ML-r²SCAN+U on a learned potential's paths gives migration of the O vacancy in VGa2CaO6 (No. 15) (ion charge: -2, path: the easiest) a migration barrier E_m of 0.55 eV. ML-r²SCAN on a learned potential's paths predicts that migration of the Ag vacancy in Rh3Pd6Ag3Ca8Sr4 (No. 1) (path: the easiest) has a migration barrier E_m of 0.98 eV. ML-r²SCAN on a learned potential's paths predicts that diffusion of interstitial F in Ga3SbO6F2 (No. 163) (ion charge: 2, path: the easiest) has a migration barrier E_m of 0.82 eV. ML-r²SCAN on a learned potential's paths predicts that Mg migration by the vacancy mechanism in Ba4Mg3 (R-3m) (path: the easiest) has a migration barrier E_m of 0.76 eV. ML-r²SCAN on a learned potential's paths predicts that diffusion of interstitial Mg in Al3Mg2AsO9 (No. 227) (ion charge: 2, path: the easiest) has a migration barrier E_m of 1.15 eV. ML-r²SCAN on a learned potential's paths predicts that migration of the Ir vacancy in Ir5BaB3 (No. 8) (path: the easiest) has a migration barrier E_m of 2.71 eV. ML-r²SCAN on a learned potential's paths gives migration of the Rb vacancy in RbUO11As3 (No. 15) (ion charge: 1, path: the easiest) a migration barrier E_m of 1.34 eV. ML-r²SCAN on a learned potential's paths predicts that La migration by the vacancy mechanism in LaGeP3 (P21/c) (charge: 3, path: the easiest) has a migration barrier E_m of 1.59 eV. ML-r²SCAN on a learned potential's paths predicts that migration of the Fe vacancy in Fe6Nb5 (No. 193) (path: the easiest) has a migration barrier E_m of 1.43 eV. ML-r²SCAN on a learned potential's paths predicts that migration of the Cd vacancy in CdNa4O3 (No. 9) (ion charge: 2, path: the easiest) has a migration barrier E_m of 1.09 eV. ML-HSE06 on a learned potential's paths gives migration of the Al vacancy in Al4P3As (No. 215) (ion charge: 3, path: the easiest) a migration barrier E_m of 1.75 eV. ML-r²SCAN on a learned potential's paths predicts that migration of the In vacancy in In (No. 225) (path: the easiest) has a migration barrier E_m of 0.19 eV. ML-r²SCAN on a learned potential's paths gives diffusion of interstitial B in InB2 (No. 191) (path: the easiest) a migration barrier E_m of 0.55 eV. ML-HSE06 on a learned potential's paths predicts that migration of the Nb vacancy in NbLaRa2O6 (No. 12) (ion charge: 2, path: the easiest) has a migration barrier E_m of 2.74 eV. ML-r²SCAN on a learned potential's paths gives migration of the B vacancy in MoB2 (No. 141) (path: the easiest) a migration barrier E_m of 1.06 eV. ML-r²SCAN on a learned potential's paths predicts that migration of the Eu vacancy in Eu2CS4 (No. 11) (ion charge: 2, path: the easiest) has a migration barrier E_m of 1.10 eV. ML-r²SCAN on a learned potential's paths predicts that Ir migration by the vacancy mechanism in Ra3Ir2O9 (R-3c) (charge: 2, path: the easiest) has a migration barrier E_m of 2.25 eV. ML-HSE06 on a learned potential's paths predicts that O migration by the vacancy mechanism in FeO2 (C2/m) (charge: 2, path: the easiest) has a migration barrier E_m of 1.04 eV. ML-r²SCAN+U on a learned potential's paths gives migration of the La vacancy in double perovskite IrCuLa2O6 (No. 14) (ion charge: 3, path: the easiest) a migration barrier E_m of 2.29 eV. ML-r²SCAN+U on a learned potential's paths predicts that migration of the Ba vacancy in BaMoP2O8 (No. 2) (ion charge: 2, path: the easiest) has a migration barrier E_m of 1.75 eV. ML-r²SCAN on a learned potential's paths gives Se migration by the vacancy mechanism in HoMo6Se8 (P-62c) (path: the easiest) a migration barrier E_m of 1.35 eV. ML-HSE06 on a learned potential's paths predicts that diffusion of interstitial Li in CuLiS (No. 62) (ion charge: 1, path: the easiest) has a migration barrier E_m of 0.20 eV. ML-r²SCAN on a learned potential's paths gives migration of the O vacancy in MgZnO4 (No. 13) (ion charge: -2, path: the easiest) a migration barrier E_m of 1.15 eV. ML-HSE06 on a learned potential's paths gives diffusion of interstitial Si in NaSiAsTe (No. 29) (ion charge: 3, path: the easiest) a migration barrier E_m of 0.48 eV.